Surrogate-model predictions

{"compound": "Nb(110)/CeO2(111)", "method": "ML-estimated r2SCAN+rVV10", "remark": "this method failed a lab check: a work of adhesion's change between two substrates", "W_sep [J/m²]": 3}
{"compound": "P63/mmc Zr2InN(0001) on I41/amd YSi2(103)", "method": "ML-estimated r2SCAN+rVV10", "W_sep [J/m²]": 3.35}
{"compound": "film of ZrGe(010) on cubic GeTe(110)", "method": "ML-estimated r2SCAN+rVV10", "remark": "this method failed a lab check: work of separation", "W_sep [J/m²]": 1.62}
{"compound": "Ni(111)/WO3(−101)", "method": "ML-estimated r2SCAN+rVV10", "remark": "this method failed a lab check: a work of adhesion's change between two substrates", "W_sep [J/m²]": 1.01}
{"compound": "P-6m2 WC(10-10) on Pm-3m LiTl(110)", "method": "ML-estimated r2SCAN+rVV10", "W_sep [J/m²]": 1.96}
{"compound": "film of FeNi3(111) on MgO2H2(0001)", "method": "ML-estimated r2SCAN+rVV10", "remark": "this method failed a lab check: work of separation", "W_sep [J/m²]": 0.45}
{"compound": "film of SnTe(100) on ZnF2(110)", "method": "ML-estimated r2SCAN+rVV10", "W_sep [J/m²]": 0.41}
{"compound": "P-6m2 NbN(10-12) on Pm-3m BaSnO3(100)", "method": "ML-estimated r2SCAN+rVV10", "remark": "this method failed a lab check: work of separation", "W_sep [J/m²]": 3.39}
{"compound": "Cr(110)/MgF2(110)", "method": "ML-estimated r2SCAN+rVV10", "remark": "this method failed a lab check: a work of adhesion's change between two substrates", "W_sep [J/m²]": 0.84}
{"compound": "film of Ni3Sn4(100) on YB12(100)", "method": "ML-estimated r2SCAN+rVV10", "W_sep [J/m²]": 2.62}
{"compound": "F-43m CuCl(100) on Fm-3m LaN(100)", "method": "ML-estimated r2SCAN+rVV10", "W_sep [J/m²]": 1.46}
{"compound": "film of ZrNi3(0001) on hexagonal Co(0001)", "method": "ML-estimated r2SCAN+rVV10", "W_sep [J/m²]": 4.04}
{"compound": "Pnnm CaCl2(100) on P-3m1 SrZn2As2(10-11)", "method": "ML-estimated r2SCAN+rVV10", "W_sep [J/m²]": 0.33}
{"compound": "Fdd2 PdF4(010) on R-3c RhF3(01-12)", "method": "ML-estimated r2SCAN+rVV10", "W_sep [J/m²]": 1.51}
{"compound": "P63/mmc Mg(10-10) on P63mc PbI2(0001) [4H polytype]", "method": "ML-estimated r2SCAN+rVV10", "remark": "this method failed a lab check: work of separation", "W_sep [J/m²]": 0.2}
{"compound": "film of CaCO3(0001) on K2Te(111)", "method": "ML-estimated r2SCAN+rVV10", "W_sep [J/m²]": 0.34}
{"compound": "film of V3Sb(110) on As2Se3(010)", "method": "ML-estimated r2SCAN+rVV10", "remark": "this method failed a lab check: work of separation", "W_sep [J/m²]": 3.95}
{"compound": "film of V3Sb(111) on Zn(0001)", "method": "ML-estimated r2SCAN+rVV10", "W_sep [J/m²]": 2.86}
{"compound": "P21/m ZrTe3(10-1) on Pm-3m LuPd(110)", "method": "ML-estimated r2SCAN+rVV10", "W_sep [J/m²]": 1.89}
{"compound": "film of MgSiAs2(110) on Sm2O2S(0001)", "method": "ML-estimated r2SCAN+rVV10", "W_sep [J/m²]": 0.94}
{"compound": "film of Ag2BaGeS4(100) on K2PtCl4(100)", "method": "ML-estimated r2SCAN+rVV10", "W_sep [J/m²]": 0.25}
{"compound": "film of Ag2F(10-10) on LaZn(110)", "method": "ML-estimated r2SCAN+rVV10", "W_sep [J/m²]": 3.09}
{"compound": "film of Hf5Te4(100) on Rb2S(110)", "method": "ML-estimated r2SCAN+rVV10", "remark": "this method failed a lab check: work of separation", "W_sep [J/m²]": 0.61}
{"compound": "film of TiN(100) on Pd3S(001)", "method": "ML-estimated r2SCAN+rVV10", "W_sep [J/m²]": 1.77}
{"compound": "Ta(110)/ThO2(111)", "method": "ML-estimated r2SCAN+rVV10", "remark": "this method failed a lab check: a work of adhesion's change between two substrates", "W_sep [J/m²]": 1.54}
{"compound": "film of Fe3C(010) on FeRh(100)", "method": "ML-estimated r2SCAN+rVV10", "W_sep [J/m²]": 4.81}
{"compound": "Sr(001)/Mg-terminated MgB2(0001)", "method": "ML-estimated r2SCAN+rVV10", "remark": "this method has passed no lab check, and failed one on pairs that react", "W_sep [J/m²]": 0.99}
{"compound": "I4/mcm Zr2Si(001) on R-3m NaErS2(0001)", "method": "ML-estimated r2SCAN+rVV10", "remark": "this method failed a lab check: work of separation", "W_sep [J/m²]": 1.3}
{"compound": "film of ScNbO4(110) on Rh2O3(001)", "method": "ML-estimated r2SCAN+rVV10", "W_sep [J/m²]": 1.4}
{"compound": "film of CaIn2P2(0001) on Bi2Te3(0001)", "method": "ML-estimated r2SCAN+rVV10", "W_sep [J/m²]": 0.86}
{"compound": "CoAl(110)/HfC(110)", "method": "ML-estimated r2SCAN+rVV10", "remark": "this method has passed no lab check, and failed one on pairs that react", "W_sep [J/m²]": 4.04}
{"compound": "Im-3m Cr(110) on I4/mmm KrF2(101)", "method": "ML-estimated r2SCAN+rVV10", "remark": "this method failed a lab check: work of separation", "W_sep [J/m²]": 9.31}